At the ML-r2SCAN+U level, YMnGeS5 in P-1 shows a vibrational free energy F_vib at T = 50 K of 39.1 meV per atom. At the ML-r2SCAN+rVV10 shifted to the HSE06 gap level, K2LiAgO2 in Ibam shows a direct optical absorption onset E_onset at 1 μm⁻¹ of 3.64 eV. According to ML-DFT-r2SCAN, cubic InZn7Si5 in I-43m has an imaginary part of the interband dielectric function at 1 eV of 58. At the ML-r2SCAN+rVV10 level, Ba2YHO3 in P-1 (at 300 K) shows a median phonon group velocity (heat-carrying modes) of 2.40 km/s. At the ML-r2SCAN+U level, tetragonal CrHfSbO6 in P42nm shows a hole mass parallel to the c-axis of 15.8 m0. At the ML-DFT-r2SCAN level, triclinic BiAuMo2O8 in P1 shows an estimated dE_g/d ln V of 3.96 eV. At the ML-r2SCAN+rVV10 level, Co2HgSnTeSe3 in Cm shows a first-moment Debye temperature of 259 K. According to ML-DFT-r2SCAN, tetragonal NbFeAuPt in I-4m2 has a stiffness coefficient c66 of 124.1 GPa. According to ML-r2SCAN+rVV10, La6CoS2 in Amm2 has a minimum unscreened plasma frequency of 1.58 eV. At the ML-DFT-r2SCAN level, orthorhombic TlZnInF6 in Imma shows a Poisson's coefficient ν of 0.334. At the ML-DFT-r2SCAN level, monoclinic Zr6P2Se in C2/m shows a D(EF) of 0.64 per eV per atom. According to ML-DFT-r2SCAN, cubic Zn2In2AgGe4 in F-43m has a real part of the dielectric function at 633 nm of -13.8.